Estimates, from a fitted model

Columns: ML-estimated optical dielectric constant; ML-estimated volume per atom [Å³]
Cd0.7FeHg0.3O2 5.2 12.83
AlTe 7.8 29.4
ScSbTeS2 11.1 25.4
RbTbSnSe4 5.5 31.3
Tl2BF5 2.60 17.76
MgAs2 (C2/c, No. 15) 8.9 23.8
S0.06N0.94 2.40 16.33
Cr3Fe14Ag3Se28 12.6 19.74
KAlS2 3.63 25.1
KBr0.03I0.97 2.65 43.9
Si3(AlO3)4 (I-43d, No. 220) 2.49 11.65
ZnEr2Se4 6.1 26.1
NaSmSiO4 (Pna21, No. 33) 3.04 12.83
Ge0.25Si3.75P2.65 11.6 19.15
Ba2SeO4 3.38 18.62
ZnCo2Se4 (Fd-3m) 12.8 18.44
K2MnZn2F8 2.04 14.22
Bi0.04Y0.96PO4 3.12 12.14
Sr3N2 6.0 22.8
ReC5ClO5 3.05 17.70
Ni2Te2P2WO13 3.75 12.74
Rb0.06Cs2.94Sb 6.7 48.0
HgPr2S4 6.9 24.6
Pm2Os2O7 7.2 12.43